Properties predicted by machine learning for known or invented materials:

Cu3Mg2AsO6 in R-3c by ML-r2SCAN shifted to the HSE06 gap → energy at which direct absorption first reaches 10 per micrometre 3.72 eV
YAu2InAl in P4/nmm by ML-r²SCAN → reflectivity at 650 nm 57.7 %
WMn₅Li₈BaO₁₇ in Pmma by ML-r2SCAN+U shifted to the HSE06 gap → energy at which direct absorption first reaches 10 per micrometre 2.76 eV
TaCo₂Te₂ in Pnma by ML-r²SCAN → C13 21 GPa